Estimated by a model fitted to DFT

ML-estimated HSE06 run on 4H-SiC [#186], Mg–F defect pair (Mg_Si–F_i) (remark: shallow levels aren't counted) finished: (0/1-) level's depth below the conduction band minimum = 2.14 eV
surrogate HSE06 run on beta-Ga2O3 [C2/m], N on O's site next to Sc on Ga's site (remark: shallow levels aren't counted) finished: (4+/2+) level's depth below the conduction band minimum = 3.41 eV
ML-HSE06 run on ferroelectric orthorhombic HfO2, Cu–P defect pair (Cu_Hf–P_Hf) (remark: shallow levels aren't counted) finished: (4-/6-) level's depth below the conduction band minimum = 0.55 eV